amorphous Nb44Ba37Sc19 oxynitride with 38% N by ML-r²SCAN+rVV10 (remark: a learned potential made the glass) → Young's modulus E 70 GPa
amorphous Si75Ge18B7 oxide by ML-r²SCAN+rVV10 (remark: a learned potential made the glass) → Young's modulus E 59 GPa
amorphous Hf24Te38Se12S26 (at.%) by ML-r²SCAN+rVV10 (remark: a learned potential made the glass) → Young's modulus E 30.9 GPa
amorphous PbO–ZrO2–HfO2–WO3 (60 mol% PbO, 24 mol% ZrO2, 12 mol% HfO2, 4 mol% WO3) by ML-r²SCAN+rVV10 (remark: a learned potential made the glass) → Young's modulus E 47.9 GPa
amorphous Co32Ni20B48 (at.%) by ML-DFT (r2SCAN) (remark: a learned potential made the glass; the modulus is about 15% above a fully relaxed glass's) → Young's modulus E 206 GPa
amorphous B0.51Si0.49O0.73N0.68 by ML-r²SCAN+rVV10 (remark: a learned potential made the glass) → Young's modulus E 102 GPa
amorphous TiO2–Ta2O5–TeO2 (58.3 mol% TiO2, 19 mol% Ta2O5, 22.6 mol% TeO2) by ML-r²SCAN+rVV10 (remark: a learned potential made the glass) → Young's modulus E 89 GPa
amorphous HfO2–TiO2–ZrO2 (71 mol% HfO2, 18 mol% TiO2, 11 mol% ZrO2) by ML-r²SCAN+rVV10 (remark: a learned potential made the glass) → Young's modulus E 145 GPa
amorphous W0.79Ca0.12Ba0.09O1.6N0.65 by ML-r²SCAN+rVV10 (remark: a learned potential made the glass) → Young's modulus E 63 GPa
Fe74Hf20Cr6 glass (at.%) by ML-DFT (r2SCAN) (remark: a learned potential made the glass; the modulus is about 15% above a fully relaxed glass's) → Young's modulus E 126 GPa
amorphous Nb2O5–TeO2–Ta2O5 (43.7 mol% Nb2O5, 51.9 mol% TeO2, 4.4 mol% Ta2O5) by ML-r²SCAN+rVV10 (remark: a learned potential made the glass) → Young's modulus E 62 GPa
amorphous TiO2–B2O3–SnO2 (53.3 mol% TiO2, 18.3 mol% B2O3, 28.4 mol% SnO2) by ML-r²SCAN+rVV10 (remark: a learned potential made the glass) → Young's modulus E 98 GPa
amorphous Ga71Hf29 oxide by ML-r²SCAN+rVV10 (remark: a learned potential made the glass) → Young's modulus E 122 GPa
amorphous Si0.79Zr0.08Ca0.08Nb0.05O0.35N1.06 by ML-r²SCAN+rVV10 (remark: a learned potential made the glass) → Young's modulus E 179 GPa
Hf72B28 glass (at.%, ρ = 1.956 g/cm³) by ML-r²SCAN+rVV10 (remark: a learned potential made the glass) → Young's modulus E 120 GPa
amorphous MgO–Ga2O3–ZnO (65.4 mol% MgO, 25.8 mol% Ga2O3, 8.8 mol% ZnO) by ML-r²SCAN+rVV10 (remark: a learned potential made the glass) → Young's modulus E 116 GPa
amorphous HfO2–ZrO2–B2O3 (67.8 mol% HfO2, 23 mol% ZrO2, 9.3 mol% B2O3) by ML-r²SCAN+rVV10 (remark: a learned potential made the glass) → Young's modulus E 136 GPa
amorphous Si0.91Mg0.09O0.76N0.76 by ML-r²SCAN+rVV10 (remark: a learned potential made the glass) → Young's modulus E 161 GPa
amorphous Sb26Ge30Te44 by ML-r²SCAN+rVV10 (remark: a learned potential made the glass) → Young's modulus E 27.8 GPa
amorphous Si97N3 oxide by ML-r²SCAN+rVV10 (remark: a learned potential made the glass) → Young's modulus E 69 GPa
amorphous In2O3-ZnO-Ga2O3 (molar ratio 27.6:50.7:21.6) by ML-r²SCAN+rVV10 (remark: a learned potential made the glass) → Young's modulus E 103 GPa
amorphous Zr80B13N7 (at.%) by ML-DFT (r2SCAN) (remark: a learned potential made the glass; the modulus is about 15% above a fully relaxed glass's) → Young's modulus E 90 GPa
Au82Ba6B12 glass (at.%) by ML-DFT (r2SCAN) (remark: a learned potential made the glass; the modulus is about 15% above a fully relaxed glass's) → Young's modulus E 58 GPa
amorphous B2O3–SiO2 (77 mol% B2O3, 23 mol% SiO2) by ML-r²SCAN+rVV10 (remark: a learned potential made the glass) → Young's modulus E 31.9 GPa
amorphous Al44Hf26Mo24N6 (at.%) by ML-DFT (r2SCAN) (remark: a learned potential made the glass; the modulus is about 15% above a fully relaxed glass's) → Young's modulus E 144 GPa
amorphous ZrO2–Ta2O5 (91.3 mol% ZrO2, 8.7 mol% Ta2O5) by ML-r²SCAN+rVV10 (remark: a learned potential made the glass) → Young's modulus E 133 GPa
amorphous In2O3–Al2O3–SnO2–ZrO2 (25.9 mol% In2O3, 18 mol% Al2O3, 36 mol% SnO2, 20.1 mol% ZrO2) by ML-r²SCAN+rVV10 (remark: a learned potential made the glass) → Young's modulus E 125 GPa
amorphous HfO2–ZrO2–ZnO (85 mol% HfO2, 10 mol% ZrO2, 5 mol% ZnO) by ML-r²SCAN+rVV10 (remark: a learned potential made the glass) → Young's modulus E 149 GPa
amorphous Bi13Ga11Se76 (at.%) by ML-r²SCAN+rVV10 (remark: a learned potential made the glass) → Young's modulus E 18.8 GPa
amorphous Zr8Te66Se26 (at.%) by ML-r²SCAN+rVV10 (remark: a learned potential made the glass) → Young's modulus E 19.6 GPa
amorphous Si0.6B0.26Zn0.14O0.94N0.53 by ML-r²SCAN+rVV10 (remark: a learned potential made the glass) → Young's modulus E 99 GPa
amorphous Si14Sb45Te41 (at.%) by ML-r²SCAN+rVV10 (remark: a learned potential made the glass) → Young's modulus E 23.7 GPa